# Machine-learning estimates (not calculations)

Crystal, Symmetry, Functional, Direction-averaged phonon thermal conductivity of the isotopically pure crystal at 300 K from the Boltzmann transport equation with r2SCAN [W/mK]
BCuO2, #122, ML-r²SCAN, 5.0